Surrogate-model predictions

{"formula": "theta-alumina", "case": "Y(Al)-Ni(i) pair", "xc": "ML-predicted HSE06", "remark": "shallow levels aren't counted", "transition level above valence band (+2/+1) [eV]": 2.24}